Surrogate-model predictions

Task: estimate the ML-estimated r²SCAN+rVV10 result for Dy(10-10)/MoP(10-11).
Answer: work of interfacial separation 3.49 J/m²

Task: estimate the ML-estimated r²SCAN+rVV10 result for In(110)/Sc2C(0001).
Answer: work of interfacial separation 2.34 J/m²

Task: estimate the ML-estimated r²SCAN+rVV10 result for a film of V(110) on ZnO(11−20) (remark: this method failed a lab check: a work of adhesion's change between two substrates).
Answer: work of separation (WoS) 3.2 J/m²

Q: What does ML-estimated r²SCAN+rVV10 give for PtSe2(0001)/Na(111)?
A: The work of interfacial separation is 1 J/m².

Q: What does ML-estimated r²SCAN+rVV10 give for I4/mmm SrGa4(103) on Fm-3m Ir(110)?
A: The work of interfacial separation is 3.65 J/m².

Q: What does ML-estimated r²SCAN+rVV10 give for Ni3Si(111)/Cu(100)?
A: The work of interfacial separation is 3.64 J/m².

Task: estimate the ML-estimated r²SCAN+rVV10 result for AlB2-type YSi2(11-20)/NdNbO4(010) (remark: this method failed a lab check: work of separation).
Answer: work of interfacial separation 0.92 J/m²

Task: estimate the ML-estimated r²SCAN+rVV10 result for Cu3Au(111)/BaMg2Sb2(0001) (remark: this method failed a lab check: work of separation).
Answer: work of interfacial separation 1.53 J/m²

Q: What does ML-estimated r²SCAN+rVV10 give for VRh3(100)/Ti3InN(100)?
A: The work of interfacial separation is 4.64 J/m².

Q: What does ML-estimated r²SCAN+rVV10 give for Ti2AlC(0001)/TiGa3(001)?
A: The work of interfacial separation is 4.33 J/m².

Task: estimate the ML-estimated r²SCAN+rVV10 result for hexagonal C(0001)/TiGe2(001).
Answer: work of interfacial separation 0.5 J/m²

Q: What does ML-estimated r²SCAN+rVV10 give for PrHg(110)/K(110)?
A: The work of interfacial separation is 0.68 J/m².

Q: What does ML-estimated r²SCAN+rVV10 give for P63/mmc Nb2GaC(0001) on P-43m Cu3VS4(110) (remark: this method failed a lab check: work of separation)?
A: The work of interfacial separation is 3.1 J/m².

Task: estimate the ML-estimated r²SCAN+rVV10 result for Ag(100)/VTc(100).
Answer: work of interfacial separation 3.65 J/m²

Task: estimate the ML-estimated r²SCAN+rVV10 result for Ni3Si(110)/Ba4Ta2O9(10-10) (remark: this method failed a lab check: work of separation).
Answer: work of interfacial separation 0.84 J/m²

Task: estimate the ML-estimated r²SCAN+rVV10 result for a film of Zn(0001) on Sr2TiO4(001) (remark: this method failed a lab check: a work of adhesion's change between two substrates).
Answer: work of separation (WoS) 0.8 J/m²

Task: estimate the ML-estimated r²SCAN+rVV10 result for Ba2ZnN2(101)/BaS3(100).
Answer: work of interfacial separation 0.7 J/m²

Q: What does ML-estimated r²SCAN+rVV10 give for Pa-3 PdAs2(100) on Fm-3m VN(100)?
A: The work of interfacial separation is 1.69 J/m².

Task: estimate the ML-estimated r²SCAN+rVV10 result for P63/mmc Be(0001) on P-3m1 La2O3(0001) (remark: this method failed a lab check: work of separation).
Answer: work of interfacial separation 1.36 J/m²

Q: What does ML-estimated r²SCAN+rVV10 give for CaIr2P2(10-10)/KBr(110)?
A: The work of interfacial separation is 0.64 J/m².

Task: estimate the ML-estimated r²SCAN+rVV10 result for MgPd(111)/SrTiO3(110) (remark: this method failed a lab check: work of separation).
Answer: work of interfacial separation 1.37 J/m²

Q: What does ML-estimated r²SCAN+rVV10 give for P42/mnm RuO2(110) on I4/mmm Pa(101)?
A: The work of interfacial separation is 7.35 J/m².

Task: estimate the ML-estimated r²SCAN+rVV10 result for Cmce CoGe2(201) on Pm-3m PaIr3(110).
Answer: work of interfacial separation 4.15 J/m²

Q: What does ML-estimated r²SCAN+rVV10 give for V3B4(110)/InGaP2(100) [zincblende (110)] (remark: this method failed a lab check: work of separation)?
A: The work of interfacial separation is 1.95 J/m².